Rough figures, taken from calculations and perturbed at random

Compound	System	Method	Complex binding energy with E_F at the host's own trapped hole's level [eV]
monoclinic HfO2	single Zr atom replacing Hf as a nearest neighbour of a vacant O site	approximate HSE06	0.1